| compound | symmetry | theory | electron Fröhlich parameter αe |
|---|---|---|---|
| orthorhombic Ca2CdSb2 | Cmc21, No. 36 | ML-r2SCAN+rVV10 and r2SCAN | 0.68 |
| tetragonal BaLa2PdO5 | P4/mbm, No. 127 | ML-r2SCAN | 6.1 |
| monoclinic AlS2 | P21/c, No. 14 | ML-r2SCAN+rVV10 and r2SCAN | 0.74 |
| tetragonal Ba4Sn3O10 | I4/mmm, No. 139 | ML-r2SCAN | 1.66 |
| orthorhombic Rb2C3O3N3H | Cmcm, No. 63 | ML-r2SCAN | 9.5 |
| rhombohedral CeNb3O6 | R-3, No. 148 | ML-r2SCAN | 2.96 |
| Ac3Dy9Nb4O28 | Cm | ML-r2SCAN | 6.7 |
| orthorhombic Eu6Al2In2Sn6O27 | Pmc21, No. 26 | ML-r2SCAN | 6.3 |